These calculated values have been blurred a little, so none is exact.

Approximate PBE0 | C on O's site next to N on O's site in HfZrO4 (Pc, an ordered alloy) (remark: a level of C_O–N_O may be missing) | transition level (+/3+) above Ev | about 3.44 eV
For an arsenic substitutional on silicon next to a vacant oxygen site in alpha-quartz silica, the acceptor level (-/0) above Ev expected from approximate PBE0 is about 5.43 eV.
For reference, the approximate HSE06 transition level (2-/0) above Ev for a magnesium substitutional on scandium next to a hydrogen interstitial defect in cubic scandium oxide (Ia-3, No. 206) is about 4.2 eV.
The approximate r2SCAN data give the acceptor level (-/0) above Ev for Cl on Se's site next to interstitial H in 2H-WSe2 (P63/mmc) as 1.60 eV.
The approximate HSE06 prediction for the double donor level (+/2+) above Ev of a titanium substitutional on magnesium next to a vacant magnesium site in periclase (magnesium oxide) is -0.29 eV.
Within the approximate r2SCAN approximation, the donor level (0/+) above Ev for N on O's site next to a vacancy of Sc in cubic Sc2O3 (Ia-3) takes the value 1.09 eV.
For Li on Zn's site next to Zn on Ga's site in InGaZnO4 (P2/m, an ordered alloy), the double acceptor level (2-/-) above Ev expected from approximate r2SCAN is 0.13 eV.
At the approximate PBE0 level, the transition level (-/+) above Ev for a vacant oxygen site next to a hydrogen interstitial defect in zirconium silicate (ZrSiO4) (I41/amd, No. 141) (remark: the atom fills the vacancy) is about 5.88 eV.
Approximate PBE0 transition level (2-/0) above Ev for B on Si's site next to Si on N's site in β-Si3N4 (P63/m) (remark: B_Si–Si_N(0) can rearrange into a lower defect; B_Si–Si_N(-2) can rearrange into a lower defect; B_Si–Si_N can rearrange into a lower defect): 4.27 eV.
For an yttrium substitutional on hafnium next to a vacant oxygen site in ferroelectric orthorhombic hafnium oxide, we find the approximate HSE06 double donor level (+/2+) above Ev to be about 0.3 eV.
